crystal, space group, case, functional, remark, result
monolayer GaSe contacted by As (011̄2), -, -, ML-r2SCAN+rVV10 with HSE06 band edges, this method failed a lab check, electron barrier 1.06 eV
"As-Se-Ge-S glass (33 at.% Se, 19 at.% Ge and 6 at.% S, balance As)", -, -, ML-r2SCAN+D3, a learned potential made the glass, formation energy -0.03 eV/atom
ThTe (110) [Pm3̄m]/MgSe (100) [Fm3̄m], -, -, ML-r2SCAN+rVV10, this method failed a lab check, work of separation 0.79 J/m²
RuLa₃I₃, P2₁/m, -, ML-r2SCAN+rVV10, -, plasma frequency 0.62 eV
BaTa₄O₁₆P₂, I4̄2m, "F_O defect, under the most favorable growth conditions for the defect", ML-r2SCAN with HSE06 band edges, further charges may be stable, formation energy with Fermi level in mid gap -1.33 eV
ScBO₃, R3̄c, Cl_O defect, ML-r2SCAN with HSE06 band edges, further charges may be stable, transition level above valence band (+1/0) 5.52 eV
V-terminated V₂AlC (0001) (211 MAX type) with an Au (001) overlayer, -, -, ML-r2SCAN+rVV10, this method failed a lab check, work of separation 4.33 J/m²
Sc2Ti2N4H, Fd-3m, (311) surface, ML-RPBE, -, adsorption energy of H by RPBE -0.49 eV
Hf₃₂.₃Lu₆.₆O₃₄.₂N₂₆.₉ glass, -, -, ML-r2SCAN+rVV10, a learned potential made the glass, Young's modulus 156 GPa
CuRb₅O₂Te(1 1 0) slab, P4/mmm, -, ML-r2SCAN+rVV10, -, ionization potential 1.87 eV
AuCu3-type Tl₃Yb, -, -, ML-DFT-r2SCAN, -, bulk modulus 44.1 GPa
Sc₆SeO₁₂, R3̄, "Se_Sc defect, under the most favorable growth conditions for the defect", ML-r2SCAN with HSE06 band edges, further charges may be stable, formation energy with Fermi level in mid gap 0.91 eV
Ca3MoO6, C2/c, "O vacancy, in the growth that favours it most", ML-r2SCAN with HSE06 band edges, further charges may be stable, formation energy with Fermi level in mid gap -1.16 eV
Re₆VTi₄Ta, Pmm2, -, ML-DFT-PBEsol, -, energy of formation -0.39 eV per atom
Sc2Ti7O15, P-1, -, ML-r2SCAN+U, -, bulk modulus 185 GPa
Nb₂H₁₄W₂C₂₆N₄O₁₇, C2, -, ML-r2SCAN+rVV10, -, bulk modulus 21.0 GPa
Ac₂Ge₂Te, R3̄m, -, ML-r2SCAN+D4, -, bulk modulus 57 GPa
3C-SiC (100) covered by Ti₄P₃, -, -, ML-DFT-r2SCAN, -, interface energy 2.21 J/m²
Mg3Sc14O24, Cm, -, ML-r2SCAN+rVV10, -, shear modulus 77 GPa
Ag₃Rb₃As₂, R3̄m, Va_As defect, ML-DD-RSH-CAM, further charges may be stable, transition level above valence band (+1/0) 1.85 eV
"Si-Ge-Te glass (38 at.% Ge and 23 at.% Te, balance Si)", -, -, ML-r2SCAN+rVV10, a learned potential made the glass, formation energy 0.14 eV/atom
"In₀.₀₆₂₅Al₀.₉₃₇₅As/In₀.₃₁₂₅Al₀.₅Ga₀.₁₈₇₅P heterojunction, strained to GaAs (001)", -, -, ML-HSE06 + SOC, this method failed a lab check, hole barrier from the first layer into the second 0.23 eV
MoWSe₄, P6̄m2, "pair of Mo_W and W_Mo antisite defects, charge: 0", ML-r2SCAN+rVV10, -, energy to exchange two nearby atoms -0.04 eV
amorphous As53Ti47 oxynitride with 38% N, -, -, ML-DFT-r2SCAN, a learned potential made the glass, formation energy -1.68 eV/atom